We used a machine-learned model to estimate what the named method would give for every value below; these are not calculations or measurements. Some random noise has been added.

The ML-estimated HSE06 value of the binding energy (positive if they attract) (between neutral defects) for Mn on Ge's site next to Ru on Ge's site in diamond-cubic Ge (Fd-3m) is 1.1 eV.
Based on ML-estimated HSE06, the pair binding energy for neutral pair from neutral constituents (positive if bound) for a C substitutional adjacent to a Na substitutional (C_{Ge}–Na_{Ge}) in α-germanium is estimated at 1.55 eV.
Property: interstitial binding energy (relative to the existing neutral cluster and a distant neutral interstitial, positive if bound); system: one Na atom in an interstitial position bound to a vacancy with four As on neighbouring lattice sites in Si-I; ML-estimated HSE06 value: 2.6 eV.
In the case of the Na-F pair (Na_Si–F_i) in diamond cubic silicon, the binding energy of the complex (neutral defects, positive if bound) from ML-estimated HSE06 is 2.5 eV.
In the case of a defect pair of the cobalt interstitial and tungsten at a substitutional site in diamond cubic Si, the binding energy of the complex (neutral defects, positive = bound) from ML-estimated HSE06 is 1.66 eV.
According to ML-estimated HSE06, the E_bind for neutral pair from neutral constituents (positive if bound) for a pair made of Si-site Al and a Na interstitial (Al_Si–Na_i) in zinc-blende Si0.5Ge0.5 (F-43m, an ordered alloy) equals about 1.50 eV.
